Estimates from a network trained on simulations:

When the (110) surface of Nb3VW4 (P4/mmm) is calculated with ML-r2SCAN meta-GGA, the work function is 4.7 eV. When glassy Al27.7Mg12.2Ti2.1O58 is calculated with ML-r2SCAN meta-GGA (remark: a learned potential made the glass), the predicted gap with tail states is 3.4 eV. When H in Ti at 650 K is calculated with ML-r2SCAN meta-GGA, the free energy of segregation to grain boundaries is 0.0 eV. When antisite S on the Rb sublattice in RbKSiS3 (C2/m) is calculated with ML-r2SCAN with HSE06 band edges (remark: further charges may be stable), the transition level above valence band (0/-1) is 1.4 eV. We ran ML-r2SCAN meta-GGA on Zr6AgAl (I4/mmm) and found that its energy of formation is -0.1 eV/atom. When K8Sb2Se (P4122) is calculated with ML-r2SCAN meta-GGA, the electronic permittivity by r2SCAN is 5.1. When a Nb2TiO3(001) slab (I4/mmm) is calculated with ML-DFT (PBEsol), the surface energy is 1.3 J/m2. We ran ML-r2SCAN+rVV10 on Y6In2SnTe5 (Immm) and found that its shear modulus is 33 GPa. When a neutral missing Ni atom in Ni6TiGe (P4/mmm) (Ni-rich) is calculated with ML-r2SCAN meta-GGA, the defect formation energy is 1.4 eV. We ran ML-r2SCAN+rVV10 on amorphous Hf81Ni19 oxide (remark: a learned potential made the glass) and found that its density is 9.2 g/cm³. When a RuZn3/ZnO(0001) Schottky junction is calculated with ML-r2SCAN meta-GGA, the interface energy is 1.1 J/m². When ZrFe23NiSnO31 (P4) is calculated with ML-r2SCAN meta-GGA, the mean linear thermal expansion at 300 K is 8 ppm/K. We ran ML-DFT (PBEsol) on CaRu7 (P-6m2) and found that its shear modulus is 98 GPa. When amorphous Zr82P12Si6 is calculated with ML-r2SCAN meta-GGA (remark: a learned potential made the glass), the density is 6.3 g/cm³. We ran ML-r2SCAN+rVV10 with HSE06 band edges on cubic Laves phase ScNi2(100) deposited on monoclinic ZrS3(001) (remark: this method failed a lab check) and found that its electron barrier is 0.0 eV. We ran ML-r2SCAN meta-GGA on amorphous Co48B40Ni12 (remark: a learned potential made the glass) and found that its density is 7.7 g/cm³. When Cu(001) bonded to CaZrO3(001) is calculated with ML-r2SCAN+rVV10 with HSE06 band edges, the electron barrier is 1.8 eV. We ran ML-r2SCAN meta-GGA on a PbLa2NiO6(111) slab (P21/c) (from the bulk band edges) and found that its ionization energy is 5.9 eV. When a Zr4Rh12P(100) slab (Im-3m) is calculated with ML-r2SCAN meta-GGA, the work function is 4.3 eV. When a CaAg11V12F72(310) slab (C2/m) is calculated with ML-r2SCAN meta-GGA, the surface energy is 0.2 J/m2. When P2O5 (P63/mmc) is calculated with ML-r2SCAN+rVV10, the predicted band gap is 5.3 eV. We ran ML-r2SCAN meta-GGA on YMg8Ni4 (I4/mmm) and found that its energy of formation is -0.1 eV/atom. We ran ML-r2SCAN meta-GGA on a-Al2O3 with a crystalline PtZn overlayer (remark: a learned potential made the glass) and found that its unrelaxed work of separation is 1.3 J/m². When rock-salt PaN(111) deposited on tetragonal Sr4P2O(001) is calculated with ML-r2SCAN+rVV10 with HSE06 band edges (remark: this method failed a lab check), the electron barrier is 0.0 eV.